Surrogate-model predictions

silicon, single P atom replacing Si directly beside an extra Cu atom between lattice sites by estimated HSE06 → Fermi-level-dependent binding energy at mid-gap -0.41 eV
wurtzite BeO, Hf_Be-V_Be complex by surrogate HSE06 → binding energy of the +1 complex 2.13 eV
corundum (Al2O3), Be on Al's site next to Ca on Al's site by ML-HSE06 → binding energy (positive if they attract) (Be_Al(0) + Ca_Al(0) → Be_Al–Ca_Al(0)) 1.14 eV
antiferrodistortive SrTiO3, B substituting for Ti paired with Y at a Ti site by ML-predicted HSE06 → binding energy (positive if they attract) (Fermi level at the conduction band's bottom) 0.1 eV
zinc-blende GaAs, S_As-C_i complex by surrogate HSE06 → binding energy associated with S_As(+1) + C_i(0) → S_As–C_i(+1) 0.43 eV
rock-salt MgO, vacancy of Mg next to interstitial Co by ML-HSE06 → binding energy at E_F = the conduction band's bottom 0.63 eV
monoclinic HfO2, C on Hf's site next to Cd on Hf's site by ML-predicted HSE06 → binding energy at E_F = mid-gap 0.69 eV
zinc-blende SiGe, As-on-Si substitution directly beside Li at an interstitial site, an ordered alloy by ML-predicted HSE06 → binding energy of the complex formed via As_Si(+1) + Li_i(+1) + 2 e⁻ → As_Si–Li_i(0) 0.16 eV
wurtzite AlN (P63mc), complex of Te replacing a N atom and Zr substituting for Al by ML-predicted HSE06 → binding energy associated with Te_N(+3) + Zr_Al(+1) → Te_N–Zr_Al(+4) -0.87 eV
bixbyite In2O3, 1NN complex of a single S atom replacing O with W at a site normally held by In by ML-HSE06 → fixed-charge binding energy for S_O(0) + W_In(+3) → S_O–W_In(+3) -0.03 eV
germanium, C interstitial next to a single Co interstitial by ML-predicted HSE06 → binding energy (positive if they attract) (between neutral defects) 1.17 eV
Hf0.5Zr0.5O2 in hafnia's polar orthorhombic form, with Hf and Zr in alternate (001) planes, Ta-on-Zr substitution paired with one Mn atom in an interstitial position at nearest-neighbour distance by ML-predicted HSE06 → fixed-charge binding energy for Ta_Zr(+1) + Mn_i(+2) → Ta_Zr–Mn_i(+3) -0.1 eV
bulk hexagonal BN, one Ba atom in place of a host B atom directly beside one O atom in place of a host N atom by ML-predicted HSE06 → binding energy (positive if they attract) (Fermi level at the valence band's top) 1.23 eV
orthorhombic Si2N2O, 1NN complex of one Ga atom in place of a host Si atom with Mg on the Si sublattice by surrogate HSE06 → reaction energy gain for Ga_Si(-1) + Mg_Si(-2) → Ga_Si–Mg_Si(-3) -1.59 eV
4H-SiC, Si on C's site next to Sn on C's site by ML-estimated HSE06 → neutral complex dissociation energy -0.16 eV
α-SnO, first-neighbour pair formed by the P-on-Sn substitution and the K_Sn substitutional defect by surrogate HSE06 → binding energy for E_F pinned at mid-gap 0.7 eV
zinc-blende InP (F-43m), substitutional Te on the P site in the first coordination shell of P at a site normally held by In by ML-HSE06 → binding energy (positive if they attract) (P_In(0) + Te_P(+1) → P_In–Te_P(+1)) 0.77 eV
hexagonal GeO2, complex of Cu substituting for Ge and S occupying one O site at nearest-neighbour separation by ML-HSE06 → binding energy for Cu_Ge(-1) + S_O(0) → Cu_Ge–S_O(-1) 2.53 eV
bixbyite Y2O3, C on O's site next to C on O's site by estimated HSE06 → binding energy in the neutral charge state 4.45 eV
anatase (TiO2), Mo_Ti substitution paired with a Fe_i interstitial by ML-estimated HSE06 → stabilization energy of the pair in Mo_Ti(+2) + Fe_i(+2) → Mo_Ti–Fe_i(+4) -0.33 eV
β-Ga2O3, Na replacing a Ga atom beside F at an O site by ML-HSE06 → complex binding energy with E_F at mid-gap 1.59 eV
hafnon, HfSiO4, extra, interstitial Cu atom beside Ga replacing a Si atom by surrogate HSE06 → complex binding energy, Ga_Si(-1) + Cu_i(+1) → Ga_Si–Cu_i(0) 0.74 eV
cubic Sc2O3 (Ia-3), Te on O's site next to interstitial vanadium (V, which isn't a vacancy) by surrogate HSE06 → pair binding energy (neutral pair from neutral constituents, isolated defects minus complex) 0.62 eV
wurtzite GaN (P63mc), C-on-Ga substitution immediately neighbouring Y at a site normally held by Ga by ML-estimated HSE06 → E_B (neutral) 0.75 eV
fluorite CaF2, 1NN complex of one F atom in an interstitial position with an interstitial Li atom by surrogate HSE06 → binding energy (Fermi level at mid-gap) 0.84 eV
crystalline InGaZnO4, with Ga and Zn ordered in rows, nearest-neighbour configuration of substitutional S on the O site and F at a site normally held by O by ML-estimated HSE06 → pair binding energy (F_O(+1) + S_O(+2) → F_O–S_O(+3)) -0.44 eV
molybdenite (MoS2) (P63/mmc), Sr_Mo-Ti_Mo complex by ML-predicted HSE06 → pair binding energy at total charge -1 0.94 eV
monoclinic ZrO2, Ca on Zr's site next to Hf on Zr's site by ML-estimated HSE06 → fixed-charge binding energy for Ca_Zr(-2) + Hf_Zr(0) → Ca_Zr–Hf_Zr(-2) 0.02 eV
zinc-blende CdTe, one N atom in an interstitial position with Fe substituting for Cd as its nearest neighbour by ML-estimated HSE06 → binding energy (positive if they attract) (Fermi level at the conduction band's bottom) 0.34 eV
wurtzite ZnO (P63mc), Ta on the Zn sublattice as a nearest neighbour of one Cl atom in place of a host O atom by ML-HSE06 → complex binding energy, Cl_O(+1) + Ta_Zn(+2) → Cl_O–Ta_Zn(+3) -1.27 eV
In0.5Ga0.5As, with In and Ga in alternate (001) planes (the real alloy is mostly random), Cd on Ga's site next to Te on As's site by ML-estimated HSE06 → binding energy (positive if they attract) (Cd_Ga(-1) + Te_As(+1) → Cd_Ga–Te_As(0)) 0.4 eV
β-Si3N4, vacant N site paired with Sn at a site normally held by Si at nearest-neighbour distance by ML-predicted HSE06 → binding energy (positive if they attract) (Sn_Si(-2) + v_N(-1) → Sn_Si–v_N(-3)) 1.64 eV